ML estimates (not calculations).

Re4Na4Rb3KCl24 (space group #163) by ML-r2SCAN+rVV10 shifted to the HSE06 gap -> coefficient of direct absorption for 589 nm light 0.0 per μm
Li2K3SbF10 (space group #12) by ML-r2SCAN shifted to the HSE06 gap -> coefficient of direct absorption for 589 nm light 0.0 per μm
C4H6Ag2F6O7S2 (space group #2) by ML-r2SCAN+rVV10 shifted to the HSE06 gap -> coefficient of direct absorption for 589 nm light 0.0 per μm
Ra2La2S5 (space group Cmce) by ML-r2SCAN+rVV10 shifted to the HSE06 gap -> coefficient of direct absorption for 589 nm light 0.0 per μm
YCr(PO4)2 (space group P-3m1) by ML-r2SCAN+U shifted to the HSE06 gap -> coefficient of direct absorption for 589 nm light 0.0 per μm
Sc2MnS4 (space group #12) by ML-r2SCAN shifted to the HSE06 gap -> coefficient of direct absorption for 589 nm light 0.1 per μm
Eu4Te3I2 (space group #12) by ML-r2SCAN+rVV10 shifted to the HSE06 gap -> coefficient of direct absorption for 589 nm light 4.4 per μm
Al3Mg5F19 (space group #87) by ML-r2SCAN shifted to the HSE06 gap -> coefficient of direct absorption for 589 nm light 0.0 per μm
Sc2Ca2BaO6 (space group #139) by ML-r2SCAN shifted to the HSE06 gap -> coefficient of direct absorption for 589 nm light 0.0 per μm
Bi6Sn2Se3S8 (space group #164) by ML-r2SCAN shifted to the HSE06 gap+SOC -> coefficient of direct absorption for 589 nm light 40.7 per μm
Bi3Sb2O7 (space group #8) by ML-r2SCAN+U shifted to the HSE06 gap -> coefficient of direct absorption for 589 nm light 6.0 per μm
Mn4Zn2CrWO13 (space group P63/mmc) by ML-r2SCAN shifted to the HSE06 gap -> coefficient of direct absorption for 589 nm light 0.8 per μm